These calculated values have been blurred a little, so none is exact.

The short answer is that the approximate r2SCAN+rVV10 with HSE06 band edges valence band lineup (film measured from the substrate) for Cc Ga2Se3(010) on Fm-3m CeO2(110) is about 2.56 eV.
Going by approximate r2SCAN+rVV10 with HSE06 band edges, the valence band lineup (bottom layer measured from the top layer) for the 2D heterostructure GaS/SnS (remark: this method failed a lab check: barrier for holes) should be 1.44 eV.
For reference, the approximate r2SCAN+rVV10 with HSE06 band edges conduction band lineup (film measured from the substrate) for GaF3(0001) covered by As2O5(101) is about -1.73 eV.
Here the E_mig for 3D diffusion for aluminum interstitial migration in zinc-blende gallium phosphide (singly positive) is given by approximate r2SCAN as 1.18 eV.
If approximate r2SCAN+rVV10 with HSE06 band edges is used for BN on Mo0.5W0.5Se2 (remark: this method failed a lab check: barrier for holes), the resulting valence band lineup (bottom layer measured from the top layer) is about 1.74 eV.
For the diffusion activation energy Q of tantalum-vacancy-assisted migration of tantalum-site palladium in bcc tantalum, approximate r2SCAN yields about 4.49 eV.
This section concerns a defect pair of a magnesium vacancy defect and scandium on the magnesium site (v_Mg–Sc_Mg) in periclase (magnesium oxide), whose (0/−1) charge transition level above the VBM in approximate HSE06 is about 0.6 eV.
Result for a defect pair of an oxygen vacancy defect and scandium on the hafnium site (v_O–Sc_Hf) in baddeleyite-type hafnium oxide, approximate r2SCAN level, lowest energy found relative to the nearest-neighbour configuration for defects 4.77 Å apart in charge state +1: about 0.81 eV.
What does approximate HSE06 give for the Em along [0 0 1] of Cl migration by the interstitial mechanism in SnO2 (P42/mnm, rutile, charge +1)? about 0.57 eV.
The entry for zirconium-vacancy-assisted migration of zirconium-site tantalum in rock-salt zirconium nitride records the approximate r2SCAN maximum E_saddle among steps that move the dopant as about 4.3 eV.
Approximate r2SCAN puts the (0/−1) charge transition level above the VBM for a defect pair of a gallium vacancy defect and lithium on the zinc site (v_Ga–Li_Zn) in IGZO (No. 10, chemically ordered alloy) (remark: Li_Zn–v_Ga(0) can rearrange into a lower defect; the host may rearrange around Li_Zn–v_Ga(-1); Li_Zn–v_Ga can rearrange into a lower defect) at about 0.87 eV.
Density functional theory with approximate HSE06 puts the E_mig for 3D diffusion for arsenic interstitial migration in tetragonal strontium titanate (triply positive) (remark: At the highest saddle the closed shell isn't the lowest electronic state) at 1.82 eV.
The entry for titanium-vacancy-assisted migration of titanium-site yttrium in rutile titanium dioxide (net charge -5) (remark: The guest and the vacancy have formal charges of one sign, so they may repel, and be kept together only by the definition) records the approximate HSE06 maximum E_saddle among steps that move the dopant as 2.09 eV.
